ML-r²SCAN+rVV10 with HSE06 band edges gives Ba2In2O5(100) [Ima2] on Nb2Se9(001) [P-1] a valence offset (film less substrate) of -0.36 eV.

ML-r²SCAN+rVV10 predicts that BiO6ScTe (#188) has a formation energy of -2.00 eV/atom.

ML-r2SCAN meta-GGA gives AgAsCa2S4 (#2) a shear modulus of 20.3 GPa.

ML-r2SCAN meta-GGA predicts that a neutral La vacancy in La12Ni6Au (Im-3) (La-rich) has a formation energy of 1.39 eV.

ML-r²SCAN+rVV10 gives 78.5SiO2-10.5Al2O3-11GeO2 glass (mol%) (remark: a learned potential made the glass) a formation energy of -2.86 eV/atom.

ML-r2SCAN meta-GGA predicts that the (31-3) facet of Ca5In (#12) has a work function of 2.96 eV.

ML-r²SCAN+rVV10 gives B4H16Hf (#215) a predicted band gap of 5.88 eV.

ML-r2SCAN meta-GGA predicts that MgSr on amorphous HfSiO4 (remark: a learned potential made the glass) has a unrelaxed work of separation of 2.27 J/m².

ML-r2SCAN meta-GGA gives N3Si2Y (#52) an electronic permittivity by r2SCAN of 6.02.

ML-r2SCAN meta-GGA predicts that Al0.58Si0.32Ta0.1O1.237N0.349 glass (remark: a learned potential made the glass) has a formation energy of -2.56 eV/atom.

ML-r²SCAN with HSE06 band edges gives Li_i in AlGa3P4 (#215) (in the growth environment that most promotes this defect) (remark: further charges may be stable) a formation energy with Fermi level in mid gap of 0.56 eV.

ML-r²SCAN+rVV10 gives In(101) on Y2O3(110) (bixbyite structure) (remark: this method failed a lab check) a work of separation of 0.88 J/m².

ML-r²SCAN+rVV10 with HSE06 band edges predicts that the Ru(0001)–CaMoO4(112) (scheelite type) interface has an electron barrier of 0.81 eV.

ML-r2SCAN meta-GGA predicts that 66.7SiO2-14B2O3-10.7La2O3-8.7P2O5 glass (mol%) (remark: a learned potential made the glass) has a static dielectric constant of 6.33.

ML-r²SCAN+rVV10 gives 90.2SnO2·3.6In2O3·6.2HfO2 glass (remark: a learned potential made the glass) a Young's modulus of 129 GPa.

ML-r²SCAN+rVV10 gives Gd2TeS2 (P-3m1) a hole mass of 0.62 m_e.

ML-r²SCAN+rVV10 on a learned potential's paths predicts that K_i diffusion in As3K4Sb (#215) (path: the easiest) has a migration barrier of 0.27 eV.

ML-HSE06 + spin-orbit coupling predicts that Cd0.3125Zn0.6875S/In0.4375Ga0.5625Sb0.75P0.25, strained to GaAs (001) (remark: this method failed a lab check) has an electron barrier from the first layer into the second of -0.04 eV.

ML-r2SCAN meta-GGA gives CdO4Pu (#30) a mean electron effective mass of 5.3 m_e.

ML-r2SCAN meta-GGA gives Va_Pd^{×} in Ag3InPd4Pt4 (#215) (μ_Pd at the Pd-rich limit) a formation energy of 0.72 eV.

ML-r²SCAN+U predicts that LaNaNiO6W (#4) (remark: without LO-TO splitting) has a highest zone-center phonon frequency of 853 cm-1.

ML-r²SCAN with HSE06 band edges gives Va_Ba in Au2BaF8 (#82) (remark: further charges may be stable) a transition level above valence band (+1/0) of 0.81 eV.

ML-r²SCAN+rVV10 with HSE06 band edges predicts that P42/mnm MoO2(001) on P63/mmc AgCoO2(0001) (remark: this method failed a lab check) has an electron barrier of 1.59 eV.

ML-HSE06 hybrid DFT gives As12O20Ti (#197) an electronic permittivity of 4.37.